# Properties predicted by machine learning for real and hypothetical materials

At the ML model of a dielectric-dependent hybrid+SOC level, a LaAlO3/NaNb0.75Sb0.25O3 heterostructure, (001) orientation, at the in-plane lattice constant of SrHf0.25Ti0.75O3 (remark: this method failed a lab check) shows an electron barrier from the first layer into the second layer of -1.9 eV.

According to an ML model of a dielectric-dependent hybrid+SOC, a SrZrO3/BaHf0.75Sn0.25O3 heterostructure, (001) orientation, at the in-plane lattice constant of KNbO3 (remark: this method failed a lab check) has an electron barrier from the first layer into the second layer of 0.4 eV.

According to an ML model of a dielectric-dependent hybrid+SOC, SrZr0.25Ge0.75O3/SrHf0.25Sn0.75O3 on NaNbO3(001) (remark: this method failed a lab check) has an electron barrier from the first layer into the second layer of 0.3 eV.

According to an ML model of a dielectric-dependent hybrid+SOC, SrSn0.75Ti0.25O3/NaNb0.5Sb0.5O3 on SrSn0.75Ti0.25O3(001) (remark: this method failed a lab check) has an electron barrier from the first layer into the second layer of -0.9 eV.

According to an ML model of a dielectric-dependent hybrid+SOC, Sr0.5Ca0.5SnO3/Ba0.5Ca0.5TiO3 on Sr0.5Pb0.5Zr0.5Sn0.5O3(001) (remark: this method failed a lab check) has an electron barrier from the first layer into the second layer of -0.2 eV.

According to an ML model of a dielectric-dependent hybrid+SOC, a NaTaO3/SrZrO3 heterostructure, (001) orientation, at the in-plane lattice constant of SrZrO3 (remark: this method failed a lab check) has an electron barrier from the first layer into the second layer of 1.6 eV.

At the ML model of a dielectric-dependent hybrid+SOC level, a LaSc0.25Y0.75O3/BaZrO3 heterostructure, (001) orientation, at the in-plane lattice constant of BiSc0.25In0.75O3 (remark: this method failed a lab check) shows an electron barrier from the first layer into the second layer of -1.9 eV.

According to an ML model of a dielectric-dependent hybrid+SOC, a Ba0.5Pb0.5TiO3/LaIn0.5Lu0.5O3 heterostructure, (001) orientation, at the in-plane lattice constant of SrHf0.75Sn0.25O3 (remark: this method failed a lab check) has an electron barrier from the first layer into the second layer of 3.0 eV.

According to an ML model of a dielectric-dependent hybrid+SOC, a β-Al0.75In0.25GaO3/β-Al0.25In0.5Ga1.25O3 heterostructure, (−201) orientation, at the in-plane lattice constant of β-Al0.25In0.25Ga1.5O3 (remark: this method failed a lab check) has an electron barrier from the first layer into the second layer of -0.5 eV.

According to an ML model of a dielectric-dependent hybrid+SOC, Na0.5Ag0.5Ta0.5Nb0.5O3/LaInO3 on NdGaO3(001) (remark: this method failed a lab check) has an electron barrier from the first layer into the second layer of 1.8 eV.

At the ML model of a dielectric-dependent hybrid+SOC level, a BaHf0.5Ti0.5O3/CaZr0.5Sn0.5O3 heterostructure, (001) orientation, at the in-plane lattice constant of PrScO3 (remark: this method failed a lab check) shows an electron barrier from the first layer into the second layer of 1.8 eV.

According to an ML model of a dielectric-dependent hybrid+SOC, an Y0.5Bi0.5Al0.5Lu0.5O3/KNbO3 heterostructure, (001) orientation, at the in-plane lattice constant of BaTiO3 (remark: this method failed a lab check) has an electron barrier from the first layer into the second layer of -2.1 eV.

According to an ML model of a dielectric-dependent hybrid+SOC, a β-In0.25Ga1.75O3/β-AlIn0.25Ga0.75O3 heterostructure, (010) orientation, at the in-plane lattice constant of β-Al0.5In0.5GaO3 (remark: this method failed a lab check) has an electron barrier from the first layer into the second layer of 0.8 eV.

According to an ML model of a dielectric-dependent hybrid+SOC, a La0.5Bi0.5Al0.5Sc0.5O3/CaZrO3 heterostructure, (001) orientation, at the in-plane lattice constant of Sr0.5Pb0.5HfO3 (remark: this method failed a lab check) has an electron barrier from the first layer into the second layer of 1.4 eV.

At the ML model of a dielectric-dependent hybrid+SOC level, a PbTiO3/K0.5Na0.5NbO3 heterostructure, (001) orientation, at the in-plane lattice constant of KTa0.5Nb0.5O3 (remark: this method failed a lab check) shows an electron barrier from the first layer into the second layer of -0.4 eV.

According to an ML model of a dielectric-dependent hybrid+SOC, a PbTiO3/Ba0.5Pb0.5TiO3 heterostructure, (001) orientation, at the in-plane lattice constant of LaScO3 (remark: this method failed a lab check) has an electron barrier from the first layer into the second layer of -0.1 eV.